A fitted model's guesses (not calculations).

We ran ML-r2SCAN+rVV10 and r2SCAN on ZnInAlTe<sub>2</sub>Se<sub>2</sub> (space group P1) and found that its polaron binding energy for holes is 18.6 meV.

We ran ML-r2SCAN+rVV10 and r2SCAN on BaHgGeSe<sub>4</sub> (space group Ama2) and found that its polaron binding energy for holes is 35 meV.

We ran ML-r2SCAN+rVV10 and r2SCAN on Mg<sub>6</sub>TeSe<sub>5</sub> (space group C2/m) and found that its polaron binding energy for holes is 72 meV.

We ran ML-r2SCAN+rVV10 and r2SCAN on ordered Mg<sub>0.25</sub>Zn<sub>0.75</sub>S (space group P-43m) and found that its polaron binding energy for holes is 59 meV.

We ran ML-r2SCAN+rVV10 and r2SCAN on BeZnCd<sub>2</sub>Se<sub>4</sub> (space group I-42m) and found that its polaron binding energy for holes is 29 meV.

When OsTiO4 (space group I41md) is calculated with ML-DFT (r2SCAN), the polaron binding energy for holes is 98 meV.

When Mg<sub>7</sub>Cd<sub>7</sub>PtSe<sub>2</sub>S<sub>14</sub> (space group P-4m2) is calculated with ML-DFT (r2SCAN), the polaron binding energy for holes is 73 meV.

When Hf2Pd2GaBi (space group I-42d) is calculated with ML-DFT (r2SCAN), the polaron binding energy for holes is 4.6 meV.

We ran ML-DFT (r2SCAN) on AgLaSiS<sub>4</sub> (space group I-4) and found that its polaron binding energy for holes is 69 meV.

We ran ML-r2SCAN+rVV10 and r2SCAN on CaLaAsTe (space group R3m) and found that its polaron binding energy for holes is 27.2 meV.

We ran ML-DFT (r2SCAN) on BaSiTeO<sub>6</sub> (space group P-6c2) and found that its polaron binding energy for holes is 309 meV.

When SnAs<sub>2</sub>Se<sub>3</sub>S<sub>3</sub> (space group R3) is calculated with ML-r2SCAN+rVV10 and r2SCAN, the polaron binding energy for holes is 25.0 meV.

When Be<sub>4</sub>ZnSe<sub>7</sub> (space group P2<sub>1</sub>2<sub>1</sub>2) is calculated with ML-r2SCAN+rVV10 and r2SCAN, the polaron binding energy for holes is 29 meV.

When AsHo<sub>3</sub>O<sub>6</sub> (space group P2<sub>1</sub>/m) is calculated with ML-DFT (r2SCAN), the polaron binding energy for holes is 289 meV.

When Ba<sub>4</sub>Sn<sub>3</sub>TiO<sub>12</sub> (space group R32) is calculated with ML-DFT (r2SCAN), the polaron binding energy for holes is 268 meV.

We ran ML-DFT (r2SCAN) on CrHfSbO<sub>6</sub> (space group Cc) and found that its polaron binding energy for holes is 313 meV.

When Co<sub>3</sub>BeTe<sub>4</sub> (space group C2/c) is calculated with ML-DFT (r2SCAN), the polaron binding energy for holes is 7.6 meV.

When BiHfAsO6 (space group P-31c) is calculated with ML-DFT (r2SCAN), the polaron binding energy for holes is 131 meV.

When SbAuSe<sub>2</sub>O<sub>2</sub> (space group C2/m) is calculated with ML-r2SCAN+rVV10 and r2SCAN, the polaron binding energy for holes is 33 meV.

When SrP3Au3N8 (space group P-3) is calculated with ML-DFT (r2SCAN), the polaron binding energy for holes is 99 meV.

We ran ML-DFT (r2SCAN) on SrScSeSF (space group P1) and found that its polaron binding energy for holes is 99 meV.

We ran ML-DFT (r2SCAN) on MgCd4O5 (space group I4/m) and found that its polaron binding energy for holes is 166 meV.

When CdSnSe<sub>3</sub> (space group Pnma) is calculated with ML-DFT (r2SCAN), the polaron binding energy for holes is 28 meV.

We ran ML-DFT (r2SCAN) on C<sub>4</sub>H<sub>10</sub>O (space group P1) and found that its polaron binding energy for holes is 276 meV.